Machine-learning estimates, not calculations

P63/mmc Mg(0001) on F-43m CdS(110) / estimated r²SCAN+rVV10 (remark: this method failed a lab check: work of separation) / work of interfacial separation: 0.97 J m⁻²
monoclinic CoGe(001)/hcp Er(10-10) / estimated r²SCAN+rVV10 / work of interfacial separation: 4.06 J m⁻²
α-Al(110)/tetragonal PbTiO₃(210) / estimated r²SCAN+rVV10 (remark: this method failed a lab check: work of separation) / work of interfacial separation: 1.53 J m⁻²
Fm-3m CaS(100) on P213 FeSi(100) / estimated r²SCAN+rVV10 / work of interfacial separation: 1.02 J m⁻²
trigonal Ta₂C(0001)/cubic TaC(100) / estimated r²SCAN+rVV10 / work of interfacial separation: 4.03 J m⁻²
cubic Laves phase NdMg₂(110)/trigonal PtS₂(0001) / estimated r²SCAN+rVV10 (remark: this method failed a lab check: work of separation) / work of interfacial separation: 2.11 J m⁻²
cubic KZnF₃(110)/tetragonal Cu₂S(101) / estimated r²SCAN+rVV10 / work of interfacial separation: 0.58 J m⁻²
face-centered cubic Au(110)/B2 PrHg(100) / estimated r²SCAN+rVV10 / work of interfacial separation: 3.24 J m⁻²
P42/mnm IrO2(101) on Pnma BaCO3(100) / estimated r²SCAN+rVV10 (remark: this method failed a lab check: work of separation) / work of interfacial separation: 1.23 J m⁻²
hexagonal NbSe₂(0001)/cuprite Cu₂O(111) / estimated r²SCAN+rVV10 (remark: this method failed a lab check: work of separation) / work of interfacial separation: 0.88 J m⁻²
A15 Nb₃Te(100)/monoclinic YTaO₄(001) / estimated r²SCAN+rVV10 (remark: this method failed a lab check: work of separation) / work of interfacial separation: 1.68 J m⁻²
cubic BaSe(100)/cubic HfPdSn(100) / estimated r²SCAN+rVV10 / work of interfacial separation: 1.4 J m⁻²